Properties predicted by machine learning (not first-principles results).

Within ML-r2SCAN with HSE06 band edges, the TiGe$_2$/AlGaN$_2$(000-1) interface (remark: this method failed a lab check) is found to have a Schottky barrier height for electrons of 1.7 eV.

NbB on AlGaSb2(001) was studied in ML-r2SCAN with HSE06 band edges (remark: this method failed a lab check), where its Schottky barrier height for electrons equals 0.6 eV.

the HfPd$_3$/H-terminated diamond(111) interface was studied in ML-r2SCAN with HSE06 band edges (remark: this method failed a lab check), where its Schottky barrier height for electrons equals 4.6 eV.

the WB$_2$/α-Ga$_2$O$_3$(11-20) interface was studied in ML-r2SCAN with HSE06 band edges (remark: this method failed a lab check), where its Schottky barrier height for electrons equals 0.3 eV.